Surrogate-model predictions

1. film of Nb2Se(001) on Pt3Te4(0001): ML-estimated r2SCAN+rVV10 work of separation per unit area 0.7 J m-2
2. film of RuAl(111) on Zr(0001): ML-estimated r2SCAN+rVV10 work of separation per unit area 5.4 J m-2
3. film of TiSb2(112) on Mg2Sn(111): ML-estimated r2SCAN+rVV10 (remark: this method failed a lab check: work of separation) work of separation per unit area 0.9 J m-2
4. Ni(001)/C49-type TiSi2(010) interface: ML-estimated r2SCAN+rVV10 (remark: this method has passed no lab check, and failed one on pairs that react) interface separation energy 4.3 J m-2